Machine-learning estimates, not calculations

surrogate r²SCAN+rVV10 run on cubic Pd16S7 (110) deposited on C54 RuAl2 (111) (remark: this method failed a lab check: work of separation) finished: work of separation per unit area = 3.49 J/m²
surrogate r²SCAN+rVV10 run on cubic Laves phase MgCu2 (111) deposited on body-centered cubic V (110) finished: work of separation per unit area = 4.02 J/m²
surrogate r²SCAN+rVV10 run on Os (0001)/Al-terminated AlB2 (0001) (aluminium diboride type) (remark: this method has passed no lab check, and failed one on pairs that react) finished: interface separation energy = 4.27 J/m²
surrogate r²SCAN+rVV10 run on hexagonal Ho (10-11) deposited on orthorhombic Cu3Sn (021) finished: work of separation per unit area = 2.73 J/m²